# A fitted model's guesses for materials that may not exist (not calculations)

Task: estimate the ML-r2SCAN+rVV10 result for BeTl2TcI2Br6 (P1).
Answer: ΔH_f -0.77 eV atom⁻¹

Task: estimate the ML-r2SCAN result for CoPRuSi (I4₁md).
Answer: ΔH_f -0.51 eV atom⁻¹